1. film of BaF2(110) on Mg3BN3(10-10): ML-r2SCAN+rVV10 (remark: this method failed a lab check) work of separation 0.95 J/m²
2. film of SiO2(100) [P41212] on FeGa3(101): ML-r2SCAN+rVV10 (remark: this method failed a lab check) work of separation 2.40 J/m²
3. film of AgAlO2(10-10) on CaHfTe3(010) [Pnma]: ML-r2SCAN+rVV10 (remark: this method failed a lab check) work of separation 0.74 J/m²
4. film of ZrSi2(010) on Sb2Se3(100): ML-r2SCAN+rVV10 (remark: this method failed a lab check) work of separation 1.70 J/m²
5. film of rhombohedral MoS2(0001) on RuSe2(100): ML-r2SCAN+rVV10 (remark: this method failed a lab check) work of separation 0.41 J/m²
6. film of Sn2S3(001) on CdBr2(0001): ML-r2SCAN+rVV10 (remark: this method failed a lab check) work of separation 0.19 J/m²
7. Pnma ThSe2(101) on R-3m NaScO2(0001): ML-r2SCAN+rVV10 (remark: this method failed a lab check) work of separation 0.48 J/m²
8. film of AgAlTe2(110) on hexagonal CdSe(11-20): ML-r2SCAN+rVV10 (remark: this method failed a lab check) work of separation 0.61 J/m²
9. film of Na3OCl(100) on hexagonal MoTe2(0001): ML-r2SCAN+rVV10 (remark: this method failed a lab check) work of separation 0.40 J/m²
10. film of DyH2(110) on LaInO3(001): ML-r2SCAN+rVV10 (remark: this method failed a lab check) work of separation 2.28 J/m²
11. P4/mbm V3B2(201) on C2/m AlWO4(20-1): ML-r2SCAN+rVV10 (remark: this method failed a lab check) work of separation 2.27 J/m²
12. film of Ca3PN(110) on Li(110): ML-r2SCAN+rVV10 (remark: this method failed a lab check) work of separation 1.05 J/m²